Crystal	Space group	Method	Result
Cmcm YGe(001) grown on R-3m RbTmO2(10-14)	-	ML-r2SCAN+rVV10	shortest distance across the interface 2.2 Å
Ga3IrRu2Ti3	Pm, monoclinic	ML-r2SCAN	root-mean-square Fermi velocity 2.3 ×10⁵ m/s
CaSrSe2	R-3m	ML-DD-r2SCANH with spin-orbit coupling	DD-r²SCANH direct–fundamental gap difference E_g,dir − E_g 0.81 eV
CaNb2Al10CrN12	P1	ML-r2SCAN	C33 332 GPa